Predictions of a model fitted to DFT (not calculations)

With ML-r2SCAN, we obtain for CaTaNiP$_2$ [I$\bar{4}$m2, #119] a spin polarisation of current of 7 %.
With ML-r2SCAN, we obtain for Ni3Pt4V2 [C2/m] a spin polarisation of current of 7 %.
Calculations on Sc$_2$NiB$_6$ [Pbam, #55] with ML-r2SCAN yield a spin polarisation of current of 8 %.
With ML-r2SCAN, we obtain for Ca2CoMn3Sb4 [P4/mmm] a spin polarisation of current of 27 %.
Calculations on Mn$_{15}$O$_{16}$ [Pmm2, #25] with ML-r2SCAN+U yield a spin polarisation of current of 16 %.
Calculations on Ni$_2$CaN [R3m, #160] with ML-r2SCAN+rVV10 yield a spin polarisation of current of 2 %.
Calculations on Hf$_4$Co$_3$Rh [R$\bar{3}$m, #166] with ML-r2SCAN yield a spin polarisation of current of 47 %.
With ML-r2SCAN, we obtain for ZrCo$_2$Sb$_2$ [P4/nmm, #129] a spin polarisation of current of 21 %.